Properties predicted by machine learning for possibly hypothetical materials (not simulated directly):

Sc2Ir3Zn9 in C2/c; ML-r2SCAN, quasi-harmonic to first order; α_V/3 at 300 K (r2SCAN) 12 ppm/K
HfZn₄N₄ in R3̄m; ML-r²SCAN; orientation-averaged linear expansion coefficient α(300 K) 10 ppm/K
Ru₅Fe₂Al₆ in Pmc2₁; ML-r²SCAN; orientation-averaged linear expansion coefficient α(300 K) 8 ppm/K
RbUOCl4 in I-4m2; ML-r²SCAN; orientation-averaged linear expansion coefficient α(300 K) 27 ppm/K